Estimates, from a fitted model

Columns: ML-estimated C_11 [gigapascals]; ML-estimated total thermal conductivity [W/(m K)]
PtS₄O₁₀ | 36.6, 3.7
Si₃Ir₅ | 417, 16
Pd₂Li | 150, 71
Re₃O | 571, 27
Ti₀.₉V₀.₁ | 149, 11
MgZn1.6Cd0.4O3 | 187, 7.6
Au₄S | 111, 13
NaVH₂O₄ (I4̄2d, No. 122) | 67, 2.1
Cu₃Co (Pm3̄m, No. 221) | 185, 90
Mn₀.₉₈Mg₀.₀₁Ca₀.₀₁Te₀.₄C₀.₆O₃ | 124, 1.8
F₂ | 6.3, 2.3
Cr₂LiK₃O₈ | 52, 1.8
Zr3Si | 198, 6.6
Mo₃Sb₆.₃Bi₀.₇ | 181, 4.0
CO₈Ti₂Y₂ | 249, 2.3
BRhAl5 | 226, 30
Pd₈P | 234, 26
Ta₀.₇₃W₀.₂₇ | 321, 50
PbIr2O6 | 243, 6.5
In₃ErAs₄ | 94, 3.3
TiW2O8 | 151, 3.7
Mn₂.₄₃Fe₀.₃₇₆Ni₀.₀₉₄Ca₀.₁₂Cr₁.₉₈Pb₃O₁₂ | 132, 1.6
HfSb | 152, 13
Cu₀.₉₂Au₀.₀₈ | 182, 240